Surrogate-model predictions for materials that may not exist (not first-principles results)

Crystal, Space group, Functional, Remark, Result
Ga3ZrO(100) surface, Cm, ML-RPBE, -, DFT-RPBE adsorption energy E_ads of N -0.10 eV
ScN(001)–Cu(001) interface, -, ML-r²SCAN+rVV10, this method failed a lab check, interfacial work of separation 1.58 J/m^2
La3V2GaOs3Ru6, P4/mmm, ML-r²SCAN, -, predicted electronic band gap 0.00 eV
Na2ZnZrO4, Pc, ML-r²SCAN, -, bulk elastic modulus 78 GPa